Machine-learning estimates for possibly hypothetical materials (not simulated directly)

Task: estimate the ML-HSE06 with spin–orbit coupling result for an InxAl1−xAs (x = 0.5)/AlxGa1−xSb (x = 0.4375) heterostructure, (001) orientation, at the in-plane lattice constant of InP (remark: this method failed a lab check).
Answer: Ev(In0.5Al0.5As) - Ev(Al0.4375Ga0.5625Sb) -0.98 eV

Q: What does ML-r2SCAN give for the (100) surface of MgPd2Pt5 (I4/mmm)?
A: The specific surface energy is 1.88 J/m².

Task: estimate the ML-DD-RSH-CAM with spin-orbit coupling result for Ag2BeSiTe4 (Pc).
Answer: estimated E_gap 1.77 eV

Task: estimate the ML-HSE06 result for the (130) surface of CaCuO2 (Cmcm) (from the bulk band edges).
Answer: ionization potential (IP) 4.85 eV

Q: What does ML-r2SCAN give for glassy Zn54Cu46 (remark: a learned potential made the glass; the modulus is about 15% above a fully relaxed glass's)?
A: The Young's modulus E is 84 GPa.

Task: estimate the ML-r2SCAN+rVV10 with HSE06 band edges result for monolayer BiOI on TiC(100) (remark: this method failed a lab check).
Answer: electron barrier height -0.18 eV

Task: estimate the ML-r2SCAN+rVV10 result for Y4TeSe5 (C2/m).
Answer: hole effective mass 0.73 m0

Task: estimate the ML-r2SCAN result for LaPtF7 (P21/c).
Answer: bulk modulus 42.8 GPa